At the ML-HSE06 + spin-orbit coupling level, the Ga0.625In0.375As–Ga0.1875Al0.8125As heterointerface, coherently strained to (001)-oriented GaAs (remark: this method failed a lab check) shows a conduction band offset (second layer relative to the first layer) of 0.5 eV.
According to ML-DFT (r2SCAN), the Er5Si3/Si(110) metal-semiconductor junction, with As segregation has a γ_int of 0.1 J m⁻².
According to ML-r²SCAN+rVV10, Tl4Ga2O9 (C2/m) has a hole effective mass m_h* of 3 m₀.
According to ML-DFT (r2SCAN), the (110) surface of Fe2RuGe (Fm-3m) has a work function Φ of 4.6 eV.
According to ML-DFT (r2SCAN), Bi3S4Cl (R3m) has a B_0 of 24 GPa.
At the ML-DD-RSH-CAM level, a F monovacancy (VF) in KHfF5 (potassium hafnium fluoride) (Cmce) (remark: further charges may be stable) shows an acceptor level (-1/0) above E_v of 9.3 eV.
According to ML-r²SCAN with hybrid band edges, amorphous Ta0.6Ca0.4O1.9 on Si3Ge (remark: a learned potential made the glass; this method failed a lab check) has a conduction band offset (insulator relative to the semiconductor) of 1.4 eV.
At the ML-hybrid DFT (HSE06) level, LiGaGe2P4 (I-42m) shows a predicted electronic band gap of 1.0 eV.
At the ML-r²SCAN+rVV10 level, Ga3Ge2Te3Au3S9 (P-1) (temperature: 300) shows an average lattice thermal conductivity κ_L at 300 K without isotope scattering (Boltzmann transport equation, r2SCAN) of 0.7 W m-1 K-1.
According to ML-r²SCAN+rVV10, the (1 2 0) surface plane of K5Ga2Se5 (potassium gallium selenide) (P-1) has an E_surf of 0.3 J m⁻².
According to ML-DFT (r2SCAN), Fe3CuAsPdO10 (P3m1) (remark: without LO-TO splitting) has a highest Γ-point phonon frequency of 744 cm-1.
At the ML-DFT (r2SCAN) level, a neutral Ag monovacancy (VAg) in Ag3Ir7Cu2 intermetallic (R-3m) (Ag-rich limit) shows an energy of formation of 0.8 eV.
According to ML-r²SCAN+U+rVV10, MgNi2O4 (magnesium nickel oxide) (P4122) has a B_0 of 181 GPa.
At the ML-r²SCAN+rVV10 with HSE06 band edges level, zinc-blende AlSb(110) covered by monoclinic Pt3Si(110) (remark: this method failed a lab check) shows an n-type barrier height of 0.9 eV.
According to ML-HSE06 on a learned potential's paths, Zn vacancy diffusion in ZnS (zinc sulphide) (F-43m) (ion charge: 2, path: the easiest) has a migration energy ΔE_m of 1.2 eV.
According to ML-r²SCAN+rVV10, tetragonal CdSnP2(110) covered by zinc-blende BeTe(110) (remark: this method failed a lab check) has an ideal work of separation of 1.4 J m⁻².
According to ML-TASK, Ca4Cd3HgSe8 (R3c) has a predicted electronic band gap of 2.2 eV.
According to an ML model of the study of a defect (r²SCAN, against HSE06's band edges), Sb-site Mg (MgSb) in GaSb3O6 (P-1) (remark: further charges may be stable) has an energy of formation of the defect with the Fermi energy at the gap centre, in the growth limit that favours it of 1.3 eV.
According to an ML model of a dielectric-dependent hybrid + spin-orbit coupling, the Ca0.5Sr0.5SnO3–Pb0.5Ba0.5TiO3 heterointerface, coherently strained to (001)-oriented K0.5Na0.5TaO3 (remark: this method failed a lab check) has a valence band offset (first layer relative to the second layer) of -1.7 eV.
At the ML-r²SCAN with HSE06 band edges level, Se-site N (NSe) in Cu3POSe3 (Cm) (remark: further charges may be stable) shows an acceptor level (-1/0) above E_v of 0.0 eV.
According to ML-DFT (r2SCAN), CsAuThSe3 (cesium gold thorium selenide) (Cmcm) has an electron effective mass of 1.1 m₀.
According to ML-DFT (r2SCAN), a-Ta–Zr–N (50 at.% Ta, 38 at.% Zr and 12 at.% N) (remark: a learned potential made the glass; the modulus is about 15% above a fully relaxed glass's) has a Young modulus of 120 GPa.
According to ML-DFT (r2SCAN), the (1 0 1) surface plane of RhPt9Ga2 intermetallic (P4/mmm) has an E_surf of 1.8 J m⁻².
At the ML-DFT (r2SCAN) level, Al4In4SbAs7 (P2221) shows an electronic dielectric permittivity ε_el (r2SCAN meta-GGA) of 10.
At the ML-DFT (r2SCAN) level, Sb4OS3Br4 (P1) shows an average linear thermal expansion coefficient at 300 K of 24 ×10⁻⁶ K⁻¹.
According to ML-DFT (r2SCAN), Zr3ZnRu3Rh7 intermetallic (Pmm2) has a formation energy from the elements of -0.5 eV/atom.
According to ML-DFT (r2SCAN), a-TeWTaOx (Te:W:Ta = 68:28:4) (remark: a learned potential made the glass) has an ε_s of 24.
At the ML-HSE06 + spin-orbit coupling level, the Ga0.6875In0.3125As–MgSe heterointerface, coherently strained to (001)-oriented GaAs (remark: this method failed a lab check) shows a conduction band offset (second layer relative to the first layer) of 0.7 eV.
At the ML-r²SCAN+rVV10 level, amorphous Si70Ti30 oxynitride with 48% N (remark: a learned potential made the glass) shows a mass density ρ_m of 3.1 g/cm^3.
At the ML-DFT (r2SCAN) level, the (1 0 1) surface plane of TiFe15P64 (titanium iron phosphide) (C2) shows an ionization energy of 5.1 eV.
According to ML-DFT (r2SCAN), Ba3GaRhO6 (barium gallium rhodium oxide) (Fdd2) has a total (electronic + ionic) dielectric constant of 15.
At the ML-DFT (r2SCAN) level, ordered Mg0.75Zn0.25Se (I-42m) shows a B_0 of 53 GPa.